{"formula": "Ni (001)/Ta-ended Ta₂N (0001)", "xc": "ML-r2SCAN+rVV10", "remark": "this method failed a lab check", "work of adhesion (at most twice the metal's surface energy) [J/m²]": 5.8}
{"formula": "ZnCrAs2O7", "sg": "P321", "xc": "ML-r2SCAN+U", "mean field temperature [K]": 24.5}
{"formula": "Ra₂AcIr₃O₈", "sg": "R3m, rhombohedral", "xc": "ML-r²SCAN", "hole mass (in the ab plane) [m_e]": 3.01}
{"formula": "SrSn₂Te₃", "sg": "P3̄m1, trigonal", "xc": "ML-r2SCAN+rVV10", "distance to the next conduction band [eV]": 0.27}
{"formula": "Y₅RhAu₂", "sg": "Pbam, orthorhombic", "xc": "ML-r²SCAN", "width of hyperbolic range [eV]": 0.000}
{"formula": "VCrIrPt", "sg": "Pmmm, orthorhombic", "case": "(112) surface", "xc": "ML-r²SCAN", "tensile surface stress averaged over directions [N/m]": 1.69}
{"formula": "N₁₂H₄Br₆", "sg": "C2/c, monoclinic", "xc": "ML-r2SCAN+rVV10", "distance to the next valence band [eV]": 0.004}
{"formula": "Ir₃Tl", "sg": "I4/mmm, tetragonal", "xc": "ML-r²SCAN", "absorption of a small sphere in water (700 to 1350 nm) [μm²/μm³]": 2.91}